Machine-learning estimates for known or invented materials (not first-principles results)

Calculations on MnAu6Zn8 in R-3 with ML-r2SCAN yield an interband ε2 at 1 eV of 26.
With ML-r2SCAN+U, we obtain for BiBO3 in R3c (for T = 300 K) a κph with boundary scattering for 100 nm grains of 1.7 W/m·K.
With ML-r2SCAN+U, we obtain for SrMg2F6 in Pccm (at 300 K) an anharmonic phonon line width in % of frequency (heat-capacity-weighted average) of 2.7.
Calculations on Lu2TeSCl2 in P-1 with ML-r2SCAN+rVV10 yield a DOS effective mass m*_DOS (holes) of 1.3 m₀.
Calculations on Hf4GaNi in P4/mcc with ML-r2SCAN yield a reflectivity for light of wavelength 550 nm of 51 %.
Calculations on Sc4IrSi in Pbca with ML-r2SCAN yield a density of states at the Fermi level of 0.71 per eV per atom.
With ML-r2SCAN, we obtain for Li2Mn2N3 in C2/m a density of states at the Fermi level of 0.18 per eV per atom.
With ML-r2SCAN+rVV10, we obtain for TiCu2Bi in Pmm2 a volume magnetization μ0M of 0.01 T.